# ML estimates for possibly hypothetical materials (not first-principles results)

interface of PbZrO3 with PbZrxSn1−xO3 (x = 0.75), coherently strained to (001)-oriented KTaO3; an ML model of a dielectric-dependent hybrid + SOC (remark: this method failed a lab check); valence band discontinuity ΔEv (positive if higher in PbZrO3) 0.15 eV
RhIr3Ge4 in #6, (100) slab; an ML model of the study of adsorption in HSE06+D4 (starting from r2SCAN's structures); HSE06-D4 Ead of N 0.82 eV